At the ML-r²SCAN+rVV10 with HSE06 band edges level, a cubic BaF2(111)/cubic SrN2O6(110) heterostructure shows a conduction band offset ΔEc (positive if lower in the substrate) of 2.5 eV.

At the ML-r²SCAN+rVV10 with HSE06 band edges level, P42/nmc ZrO2(100) on P4mm BaTiO3(110) shows a conduction band offset ΔEc (positive if lower in the substrate) of 2.3 eV.

At the ML-r²SCAN+rVV10 with HSE06 band edges level, Cc Cu2SnS3(010) on Fd-3m ZnAl2O4(110) shows a conduction band offset ΔEc (positive if lower in the substrate) of -2.3 eV.

At the ML-r²SCAN+rVV10 with HSE06 band edges level, a rhombohedral Ga7Te10(01-12)/orthorhombic Ca2Ge(100) heterostructure shows a conduction band offset ΔEc (positive if lower in the substrate) of 0.0 eV.

At the ML-r²SCAN+rVV10 with HSE06 band edges level, a tetragonal BiOCl(001)/PbFCl-type LaSF(101) heterostructure, lattice match 3 shows a conduction band offset ΔEc (positive if lower in the substrate) of -1.0 eV.

At the ML-r²SCAN+rVV10 with HSE06 band edges level, Pna21 ZnSiN2(010) on Pnma LaFeO3(110), fit 3 shows a conduction band offset ΔEc (positive if lower in the substrate) of 1.7 eV.

According to ML-r²SCAN+rVV10 with HSE06 band edges, a cubic CdS(110)/tetragonal AgTcO4(112) heterostructure has a conduction band offset ΔEc (positive if lower in the substrate) of 0.7 eV.

At the ML-r²SCAN+rVV10 with HSE06 band edges level, P-3m1 PtS2(0001) on I-42d CuGaS2(101) shows a conduction band offset ΔEc (positive if lower in the substrate) of -1.1 eV.

At the ML-r²SCAN+rVV10 with HSE06 band edges level, Pnma SrHfO3(001) on R-3 MnTiO3(01-12) shows a conduction band offset ΔEc (positive if lower in the substrate) of 0.7 eV.

At the ML-r²SCAN+rVV10 with HSE06 band edges level, an α-GaGeTe(0001)/orthorhombic YAlO3(001) heterostructure shows a conduction band offset ΔEc (positive if lower in the substrate) of -3.7 eV.

At the ML-r²SCAN+rVV10 with HSE06 band edges level, a triclinic HfZrO4(001) [baddeleyite (001)]/rock-salt LuN(100) heterostructure shows a conduction band offset ΔEc (positive if lower in the substrate) of 1.6 eV.

According to ML-r²SCAN+rVV10 with HSE06 band edges, a half-Heusler NdPdBi(110)/cubic BaSnO3(100) heterostructure (remark: 4f levels left out) has a conduction band offset ΔEc (positive if lower in the substrate) of 1.0 eV.

At the ML-r²SCAN+rVV10 with HSE06 band edges level, a chalcopyrite CaGeN2(110)/cubic IrP3(110) heterostructure shows a conduction band offset ΔEc (positive if lower in the substrate) of 1.2 eV.

At the ML-r²SCAN+rVV10 with HSE06 band edges level, P43212 SiO2(101) on Pnma LaGaO3(100) shows a conduction band offset ΔEc (positive if lower in the substrate) of 1.0 eV.

At the ML-r²SCAN+rVV10 with HSE06 band edges level, an orthorhombic RuP2(101)/tetragonal Ba2ZnN2(001) heterostructure shows a conduction band offset ΔEc (positive if lower in the substrate) of -0.3 eV.

At the ML-r²SCAN+rVV10 with HSE06 band edges level, P-3m1 Ge2As2Te5(0001) on P-3m1 Hf2N2S(0001) shows a conduction band offset ΔEc (positive if lower in the substrate) of -0.4 eV.